Estimates from a network trained on simulations for real and hypothetical materials:

[ML-r2SCAN] Pb(CO₃)₂ [Pa-3], temperature: 300 K: isotopically pure lattice thermal conductivity = 0.94 W/(m K)
[ML-r2SCAN+U] Mg₃MnO₄ [Cmmm], (100) face: ionization energy = 3.82 eV
[ML-HSE06] CuInF₆ [C2/m]: predicted band gap = 3.80 eV
[an ML model of the study of adsorption in HSE06 (starting from r2SCAN's structures)] Co₄NbC₄ [C2/m], (31-2) face: adsorption energy of N by HSE06 = -0.13 eV
[ML-r2SCAN] Ti₆Si₂B₉ [Cmmm]: bulk modulus = 225 GPa
[ML-r2SCAN] Ti₅Ta [Amm2]: shear modulus = 45.9 GPa
[ML-r2SCAN] MnFeTe2 [Cmmm]: plasma frequency = 1.47 eV
[ML-r2SCAN] ZnSnSb₂Se₂O₁₁ [P6₃/mmc]: formation energy = -1.12 eV/atom